Calculated results with some random noise added

When a nearest-neighbor Mo_In–H_i pair in bixbyite In2O3 [No. 206] is calculated with approximate HSE06, the trap depth E_c − E_t (+4/+3) is 1.6 eV. We ran approximate HSE06 on a nearest-neighbor Mg_Hf–Mg_Hf pair in o-HfO2 [No. 29] (remark: Mg_Hf–Mg_Hf(-4) may not be converged) and found that its trap depth E_c − E_t (−2/−4) is 3.96 eV.